formula & space group & case & method & remark & result \\
\hline
orthorhombic LaRh(010)/orthorhombic NdRhO₃(011) & - & - & ML-r2SCAN+rVV10 with HSE06 band edges & this method failed a lab check; 4f levels left out & n-type Schottky barrier height 0.75 eV \\
Y₅AgSe₈ & P4̄2m & native Y interstitial (Yᵢ) & ML-r2SCAN+rVV10 with HSE06 band edges & further charges may be stable & (+1/0) level relative to the valence band maximum 1.80 eV \\